Estimates, from a fitted model

For each compound: ML-estimated c-axis lattice constant [nm]; ML-estimated total thermal conductivity [W/(m K)]; ML-estimated Debye temperature θ_D [kelvin]
K3NiBr5 (space group I4/mcm): 1.161 0.82 154
Rb3Ti2Cl9 (space group P63/m): 1.029 0.75 177
Sr2Ru0.55Fe0.45O4 (space group I4/mmm): 1.806 2.28 424
Na2TiVO11 (space group P63): 0.877 1.54 372
Hf0.7Ti0.3Ge0.92Te (space group P4/nmm): 1.024 12.3 300
Lu0.93Sc0.07FeO3 (space group P63cm): 1.174 5.6 459
Sn0.25Cd0.75 (space group P63/mmc): 0.588 59 133
Dy0.6Sc1.4O2PdN2 (space group P-3m1): 0.973 6.0 441